ML-r²SCAN predicts that a Pt2Ge contact to AlN (0001) has an interfacial energy γ of 1.63 J/m2.